Properties predicted by machine learning for possibly hypothetical materials.

We ran ML-r2SCAN+rVV10 with HSE06 band edges on the nickel monoaluminide (110)/scheelite-structured strontium molybdate (001) interface and found that its n-SBH is 0.76 eV.

When CuZn(110) on Hf-ended SrHfO3(101) (orthorhombic perovskite structure) is calculated with ML-r2SCAN+rVV10 with HSE06 band edges, the n-SBH is 2.70 eV.

When the tungsten(110)/antifluorite-structured lithium oxide (111) interface is calculated with ML-r2SCAN+rVV10 with HSE06 band edges, the n-SBH is 5.04 eV.

We ran ML-r2SCAN+rVV10 with HSE06 band edges on the aluminum(001)/rhombohedral trifluoride-structured aluminum fluoride (01−12) interface and found that its n-SBH is 1.79 eV.

When Mg(0001) on Si2N2O(110) (sinoite structure) is calculated with ML-r2SCAN+rVV10 with HSE06 band edges, the n-SBH is 3.43 eV.

When the scandium trialuminide (111)/BaO-terminated cubic perovskite-structured barium titanate (001) interface is calculated with ML-r2SCAN+rVV10 with HSE06 band edges, the n-SBH is 0.27 eV.

We ran ML-r2SCAN+rVV10 with HSE06 band edges on the nickel monoaluminide (110)/orthorhombic perovskite-structured sodium tantalate (001) interface and found that its n-SBH is 0.09 eV.

When the rhenium(0001)/orthorhombic perovskite-structured sodium tantalate (010) interface is calculated with ML-r2SCAN+rVV10 with HSE06 band edges, the n-SBH is 0.34 eV.

We ran ML-r2SCAN+rVV10 with HSE06 band edges on the rhenium(0001)/orthorhombic perovskite-structured lanthanum gallate (120) interface and found that its n-SBH is 2.26 eV.

When the thallium(0001)/olivine-structured beryllium aluminate (100) interface is calculated with ML-r2SCAN+rVV10 with HSE06 band edges, the n-SBH is 4.76 eV.

When the lead(111)/titanium dioxide (100) (rutile type) interface is calculated with ML-r2SCAN+rVV10 with HSE06 band edges, the n-SBH is 0.31 eV.

We ran ML-r2SCAN+rVV10 with HSE06 band edges on the gallium(010)/wolframite-structured magnesium tungstate (−111) interface and found that its n-SBH is 0.65 eV.

We ran ML-r2SCAN+rVV10 with HSE06 band edges on the indium(101)/lithiophosphate-structured lithium phosphate (010) interface and found that its n-SBH is 4.13 eV.

We ran ML-r2SCAN+rVV10 with HSE06 band edges on the iridium(111)/wurtzite-structured gallium nitride (10−10) interface and found that its n-SBH is 1.67 eV.

When the aluminum(111)/antifluorite-structured lithium oxide (111) interface is calculated with ML-r2SCAN+rVV10 with HSE06 band edges, the n-SBH is 4.49 eV.

When the tantalum(110)/germanium dioxide (100) (rutile type) interface is calculated with ML-r2SCAN+rVV10 with HSE06 band edges, the n-SBH is 0.15 eV.

When the antimony(0001)/rock salt-structured sodium fluoride (001) interface is calculated with ML-r2SCAN+rVV10 with HSE06 band edges, the n-SBH is 4.76 eV.

We ran ML-r2SCAN+rVV10 with HSE06 band edges on the bismuth(0001)/rutile-structured tin dioxide (100) interface and found that its n-SBH is -0.63 eV.

We ran ML-r2SCAN+rVV10 with HSE06 band edges on Pt(001) on MgGa2O4(001) (spinel structure) and found that its n-SBH is 2.18 eV.

When the ruthenium(0001)/K2NiF4-structured strontium orthotitanate (001) interface is calculated with ML-r2SCAN+rVV10 with HSE06 band edges, the n-SBH is 0.83 eV.

We ran ML-r2SCAN+rVV10 with HSE06 band edges on the lithium(110)/orthorhombic perovskite-structured calcium titanate (100) interface and found that its n-SBH is -0.06 eV.

We ran ML-r2SCAN+rVV10 with HSE06 band edges on the thallium(0001)/Mg-terminated cubic perovskite-structured potassium magnesium fluoride (001) interface and found that its n-SBH is 4.08 eV.

When the nickel(001)/fluorite-structured ceria(110) interface is calculated with ML-r2SCAN+rVV10 with HSE06 band edges, the n-SBH is 0.87 eV.

When the lead(001)/Sr-terminated orthorhombic perovskite-structured strontium stannate (010) interface is calculated with ML-r2SCAN+rVV10 with HSE06 band edges, the n-SBH is 0.60 eV.